Q: What does ML-r²SCAN give for amorphous SiO2/HfO2 with a mixed-oxide dipole layer (50% B, 50% Lu, 10.9×10¹⁴ cations/cm²) (remark: a learned potential made the glass; this method failed a lab check; the HfO2 is largely crystalline)?
A: The threshold shift is -0.19 V.

Task: estimate the ML-r²SCAN result for amorphous SiO2/HfO2 with an oxide layer of 75% Po and 25% In (remark: a learned potential made the glass; this method failed a lab check; the HfO2 is largely crystalline).
Answer: threshold shift -0.72 V

Q: What does ML-r²SCAN give for a stack with a mixed oxide of boron (50%) and uranium (50%) between amorphous SiO2 and amorphous HfO2 (remark: a learned potential made the glass; this method failed a lab check; the HfO2 is largely crystalline)?
A: The threshold shift is -0.28 V.

Task: estimate the ML-r²SCAN result for a stack with a mixed oxide of germanium (75%) and cerium (25%) between amorphous SiO2 and amorphous HfO2 (remark: a learned potential made the glass; this method failed a lab check; the HfO2 is largely crystalline).
Answer: threshold shift -0.30 V

Task: estimate the ML-r²SCAN result for a stack with a mixed oxide of barium (75%) and sodium (25%) between amorphous SiO2 and amorphous HfO2 (remark: a learned potential made the glass; this method failed a lab check; the HfO2 is largely crystalline).
Answer: threshold shift -1.45 V

Task: estimate the ML-r²SCAN result for a stack with a mixed oxide of actinium (50%) and gallium (50%) between amorphous SiO2 and amorphous HfO2 (remark: a learned potential made the glass; this method failed a lab check; the HfO2 is largely crystalline).
Answer: threshold shift -0.37 V

Q: What does ML-r²SCAN give for a stack with a mixed oxide of indium (50%) and titanium (50%) between amorphous SiO2 and amorphous HfO2 (remark: a learned potential made the glass; this method failed a lab check; the HfO2 is largely crystalline)?
A: The threshold shift is -0.09 V.

Task: estimate the ML-r²SCAN result for amorphous SiO2/HfO2 with an oxide layer of 50% Bi and 50% Ca (remark: a learned potential made the glass; this method failed a lab check; the HfO2 is largely crystalline).
Answer: threshold shift -0.88 V